compound	space group	case	functional	volumetric specific heat at constant volume [MJ/(m³ K)]
orthorhombic strontium sulfate	Pbcn	temperature: 300 K	ML-DFT (r2SCAN)	2.04
tetragonal Ga2N4SiZn	I-42m	temperature: 300 K	ML-DFT (r2SCAN)	2.57